Estimates, from a fitted model

Columns: ML-estimated modulus of elasticity [GPa]; ML-estimated melting point [K]
LaCd2: 57 1200
Ru0.62Au0.38: 251 1700
ZrV2Se7: 43.4 1300
Yb5Si3: 83 1600
Nb2H (C222): 154 1700
TlH9Ba3: 40.1 920
CdCH2N5: 28.6 620
LiAg8P3 (P21/m): 63 1100
Os0.9Ru0.1: 652 3100